Approximate values: calculated results with some random noise added.

With the approximate r2SCAN+rVV10 with HSE06 band edges functional, the barrier height ΦBn for a NiSi (011) contact to ZnSb (001) (remark: this method failed a lab check: a barrier's change between two metals on one substrate) works out to 0.39 eV.
The approximate r2SCAN+rVV10 with HSE06 band edges result for the CBO (AlAs relative to BaTe) of the AlAs (100)/BaTe (100) interface is about 0.55 eV.
Note that the approximate r2SCAN+rVV10 with HSE06 band edges VBO (In2Se3-up relative to PbI2) for a PbI2/In2Se3-up van der Waals heterostructure (remark: this method failed a lab check: barrier for holes) is 0.18 eV.
What does approximate r2SCAN+rVV10 with HSE06 band edges give for the CBO (LiBr relative to HfO2) of the LiBr (100)/monoclinic HfO2 (10-1) interface? 0.86 eV.
Turning to the complex formed by a N-for-O substitution and a Mg-for-Sc substitution in cubic Sc2O3 (Ia-3), the approximate r2SCAN meta-GGA ε(3+/2+) − Ev amounts to about 0.3 eV.
According to approximate HSE06 hybrid DFT, the 3D migration barrier for Br_i migration in Ge (+1 charge state) equals about 1.9 eV.
Turning to the complex formed by H in an interstitial position and a Zn-for-Ga substitution in GaP, the approximate HSE06 hybrid DFT pairing energy (neutral pair from neutral constituents, energy released on pairing) amounts to about 3.17 eV.
Question: For the Y3TaO7 (110)/Cu2MgSiS4 (010) interface, what is the VBO (Y3TaO7 relative to Cu2MgSiS4) in approximate r2SCAN+rVV10 with HSE06 band edges? Answer: about -2.48 eV.
Property: VBO (MoSeS relative to GaSe); system: a GaSe/MoSeS van der Waals heterostructure (remark: this method failed a lab check: barrier for holes); approximate r2SCAN+rVV10 with HSE06 band edges value: about 0.3 eV.
What does approximate HSE06 + spin-orbit coupling give for the VBO (AlAs0.8125P0.1875 relative to Al0.9375Ga0.0625As0.0625P0.9375) of the AlAs1−xPx (x = 0.1875)/Al0.9375Ga0.0625As0.0625P0.9375 heterojunction grown on GaAs(001)? about 0.14 eV.
We consider Al for Si in plane 2 (site 3, with 1 Ti and 4 Si as neighbours) at a contact of amorphous Ti0.62Si0.38 on Si, sample 1, for which the approximate r2SCAN (VASP, relaxed) ΔΦBn is 0.17 eV.
With approximate PBE0, the ε(0/2−) − Ev for La on Zr's site next to N on O's site in monoclinic ZrO2 (P21/c) is about 2.1 eV.
Density functional theory with approximate r2SCAN meta-GGA puts the change in band lineup (Al0.25Ga0.75N minus GaN) for the In-for-Al or In-for-Ga substitution at the heterointerface of Al0.25Ga0.75N on (0001)-oriented GaN (sheet concentration of 2.85×10¹⁴ atoms/cm²) at -0.08 eV.
Evaluating the pairing energy (neutral pair from neutral constituents, energy released on pairing) for In on Hf's site next to interstitial Cu in monoclinic HfO2 (P21/c) with approximate HSE06 hybrid DFT gives about 4.78 eV.
Approximate r2SCAN+rVV10 ideal work of separation for TiN(001) on Sr2TiO4(001) (K2NiF4 structure) (remark: this method failed a lab check: a work of adhesion's change between two substrates): about 0.5 J m⁻².
For the complex formed by a Sc-for-Zr substitution and a Ge-for-Zr substitution in monoclinic ZrO2 (P21/c), the metastable ε(2−/3−) − Ev expected from approximate HSE06 hybrid DFT is 4.36 eV.
Using approximate HSE06 hybrid DFT, we find that the Ec − ε(0/−) for the complex formed by a Zn-for-Ga substitution and a B-for-Ga substitution in GaN is 3.20 eV.
